Predictions of a model fitted to DFT for known or invented materials (not first-principles results).

Within ML-r2SCAN and r2SCAN+rVV10, Ca6TeSe2S3 (space group C2/m) is found to have an ε_s of 11.3. HgAs2 (space group R3m) was studied in ML-r2SCAN and r2SCAN+rVV10, where its ε_s equals 14.9. Ba₃Cu₂O₅ (space group No. 71) was studied in ML-r2SCAN+U, with HSE06's ε∞, where its ε_s equals 15.3. SrZn₂F₆ (space group No. 162) was studied in ML-r2SCAN+U and HSE06, where its ε_s equals 7.3. Within ML-r2SCAN and r2SCAN+rVV10, BaCu₂Se₂ (space group No. 70) is found to have an ε_s of 15.8. RuAs₃O₈ (space group No. 1) was studied in ML-r2SCAN+U and HSE06, where its ε_s equals 7.8. Within ML-HSE06, Ti₄TeIrO₁₂ (space group No. 62) is found to have an ε_s of 50.4. Within ML-r2SCAN+U and HSE06, Sc₃CrO₆ (space group No. 148) is found to have an ε_s of 13.0. CsKLi₂H₈N₄ (space group No. 62) was studied in ML-r2SCAN and r2SCAN+rVV10, where its ε_s equals 7.4. SrIn2P2 (space group P21/m) was studied in ML-r2SCAN and r2SCAN+rVV10, where its ε_s equals 17.1. BaCoP₂O₇ (space group No. 2) was studied in ML-r2SCAN+U and HSE06, where its ε_s equals 8.2. calcium metavanadate (space group No. 12) was studied in ML-r2SCAN+U, where its ε_s equals 10.2. dicalcium silicide (space group No. 62) was studied in ML-r2SCAN, where its ε_s equals 25.3. BaRa₂Fe₆O₁₂ (space group No. 174) was studied in ML-HSE06, where its ε_s equals 16.7. Zr₃O₃N₂ (space group No. 8) was studied in ML-r2SCAN, where its ε_s equals 19.3. VFeBi₃SbSe₉ (space group No. 2) was studied in ML-r2SCAN+rVV10, where its ε_s equals 46.6. Within ML-r2SCAN+rVV10, Cs₂Ba₃Ta₃NiS₁₂ (space group No. 2) is found to have an ε_s of 9.5. Within ML-r2SCAN+U, with HSE06's ε∞, AgCoAsSe₄ (space group No. 19) is found to have an ε_s of 13.2. Bi₂NiTiO₆ (space group No. 14) was studied in ML-r2SCAN+U and HSE06, where its ε_s equals 91. SrZnS₂ (space group No. 36) was studied in ML-r2SCAN and r2SCAN+rVV10, where its ε_s equals 11.8. Sr2Er2CoCuS6 (space group Cmcm) was studied in ML-r2SCAN and HSE06, where its ε_s equals 15.2. CsBeScTe3 (space group Cmcm) was studied in ML-r2SCAN, where its ε_s equals 13.5. Within ML-r2SCAN and HSE06, Y₂MnS₄ (space group No. 6) is found to have an ε_s of 18.3. Within ML-r2SCAN, AgInGe₂O₆ (space group No. 15) is found to have an ε_s of 9.6. Within ML-PBEsol+U, Li₃MnO₃ (space group No. 123) is found to have an ε_s of 13.6. Within ML-r2SCAN, Mg2(BO3)F (space group Pnma) is found to have an ε_s of 7.0. TlGaS3 (space group Ama2) was studied in ML-r2SCAN and r2SCAN+rVV10, where its ε_s equals 16.1. Within ML-r2SCAN, Sr2CaSiO5 (space group Cmc21) is found to have an ε_s of 12.0. Within ML-PBE0, Mg₃WO₆ (space group No. 146) is found to have an ε_s of 15.3. Within ML-r2SCAN+U and HSE06, PbGeVO₆ (space group No. 102) is found to have an ε_s of 27.7. Within ML-HSE06, Y₃LaO₆ (space group No. 36) is found to have an ε_s of 17.3. Within ML-r2SCAN, Ca₄Ti₃Ga₈SiO₂₄ (space group No. 1) is found to have an ε_s of 20.1.